Rough figures, taken from calculations and perturbed at random.

Here the ΔE_seg (bulk reference) for the Sb-doped a-Pt0.50Si0.50/Si contact (sample 1, dopant on Si site 1 in plane 1, with 4 Si neighbors) is given by approximate r²SCAN (VASP, unrelaxed, k points: 4, spin orbit: False) as -0.82 eV.
Modelling I in Ru at 450 K with approximate DFT-r2SCAN, one finds that the most negative segregation energy is about -1.6 eV.
In the approximate DFT-r2SCAN description of interstitial fluorine (F_i) diffusion in zinc blende InP (F-43m, q=-1), the ΔE_m for 3D migration is 1.29 eV.
Here the E_b (positive = bound) for neutral pair from neutral constituents for a Mg_Si-Ge_Si pair in β-Si3N4 is given by approximate DFT-HSE06 as about -0.1 eV.
Question: For a ZnxCd1−xSe (x = 0.25)/GaP1−xSbx (x = 0.75) heterostructure, strained to InP (110) (remark: this method failed a lab check: barrier for electrons), what is the conduction band discontinuity ΔE_c (positive if higher in GaP0.25Sb0.75) in approximate HSE06 + spin-orbit coupling? Answer: 1.00 eV.
Next is a gallium phosphide/Al0.75Ga0.25As0.5625P0.4375 heterostructure, strained to GaP (110), where approximate HSE06 + spin-orbit coupling puts the valence band discontinuity ΔE_v (positive if higher in GaP) at -0.08 eV.
Method: approximate DFT-r2SCAN; property: upper bound on the 3D migration barrier; structure: oxygen-vacancy-assisted migration of oxygen-site sulfur in monoclinic ZrO2 (P2_1/c, q=+2); value: 1.8 eV.
Next is the titanium monosilicide/silicon(111) contact, with H segregated at the interface (remark: this method failed its lab check), where approximate r²SCAN with HSE06 band edges puts the Φ_Bp at 0.36 eV.
The entry for rhodium-vacancy-assisted migration of rhodium-site copper in fcc Rh (Fm-3m) records the approximate DFT-r2SCAN Arrhenius activation energy for diffusion as 3.82 eV.
This section concerns Be on Ga's site next to Ti on Ga's site in beta-Ga2O3 (C2/m) (remark: the host may rearrange around Be_Ga–Ti_Ga(+2)), whose (2+/1+) charge transition level above the VBM in approximate PBE0 is about 0.96 eV.
